| crystal | method | remark | formation energy per atom [eV atom⁻¹] |
|---|---|---|---|
| glassy Mg-Y-Si-Ta-O (cation ratio Mg:Y:Si:Ta = 33:31:31:5) | ML-r2SCAN | a learned potential made the glass | -3.2 |
| glassy germanium-arsenic-antimony (41 at.% Ge, 44 at.% As and 15 at.% Sb) | ML-r²SCAN+D3 | a learned potential made the glass | 0.0 |
| glassy Si₂₈.₂La₇.₁Sc₁.₉O₄₉N₁₃.₈ | ML-r2SCAN | a learned potential made the glass | -2.6 |
| glassy Si₃₁.₃Y₄.₇O₅₃.₂N₁₀.₉ | ML-r2SCAN | a learned potential made the glass | -2.6 |
| glassy Si-Ta-O (cation ratio Si:Ta = 54:46) | ML-r2SCAN | a learned potential made the glass | -2.9 |
| glassy germanium-arsenic-selenium (32 at.% Ge, 11 at.% As and 57 at.% Se) | ML-r²SCAN+D3 | a learned potential made the glass | -0.1 |
| amorphous Th62Si38 oxide | ML-r2SCAN | a learned potential made the glass | -3.2 |
| amorphous Si54Ti32La14 oxynitride with 12% N | ML-r2SCAN | a learned potential made the glass | -2.8 |
| glassy Mg-La-Al-Si-O (cation ratio Mg:La:Al:Si = 33:32:24:11) | ML-r2SCAN | a learned potential made the glass | -3.2 |
| glassy tin-tellurium-sulfur (24 at.% Sn, 53 at.% Te and 23 at.% S) | ML-r²SCAN+D3 | a learned potential made the glass | -0.1 |
| glassy germanium-tellurium-sulfur (17 at.% Ge, 29 at.% Te and 54 at.% S) | ML-r²SCAN+D3 | a learned potential made the glass | -0.1 |
| amorphous Si58Mg40Y2 oxynitride with 40% N | ML-r2SCAN | a learned potential made the glass | -2.2 |
| amorphous Sc58Si42 oxynitride with 5% N | ML-r2SCAN | a learned potential made the glass | -3.2 |
| glassy Ti-Sr-Si-O (cation ratio Ti:Sr:Si = 58:23:19) | ML-r2SCAN | a learned potential made the glass | -3.1 |
| amorphous Si50Sc50 oxide | ML-r2SCAN | a learned potential made the glass | -3.3 |
| glassy germanium-silicon-antimony-selenium (20 at.% Ge, 8 at.% Si, 6 at.% Sb and 66 at.% Se) | ML-r²SCAN+D3 | a learned potential made the glass | -0.2 |
| glassy Ge₂₄.₆Al₁₂.₇O₅₂.₁N₁₀.₇ | ML-r2SCAN | a learned potential made the glass | -2.1 |
| glassy silicon-arsenic-sulfur (15 at.% Si, 10 at.% As and 75 at.% S) | ML-r²SCAN+D3 | a learned potential made the glass | -0.3 |
| glassy Mg₂₅.₃Si₁₇.₅O₅₀.₉N₆.₃ | ML-r2SCAN | a learned potential made the glass | -2.7 |
| glassy indium-silicon-arsenic-selenium (11 at.% In, 16 at.% Si, 19 at.% As and 54 at.% Se) | ML-r²SCAN+D3 | a learned potential made the glass | -0.3 |
| glassy Al-Si-Sc-La-O (cation ratio Al:Si:Sc:La = 42:32:18:8) | ML-r2SCAN | a learned potential made the glass | -3.2 |
| amorphous Si52Sr43Ti5 oxide | ML-r2SCAN | a learned potential made the glass | -3.1 |
| glassy Si₁₈.₇Al₁₁.₇Ti₄.₇Sc₃.₉O₄₂.₇N₁₈.₃ | ML-r2SCAN | a learned potential made the glass | -2.5 |
| amorphous Si83Mg17 oxide | ML-r2SCAN | a learned potential made the glass | -2.9 |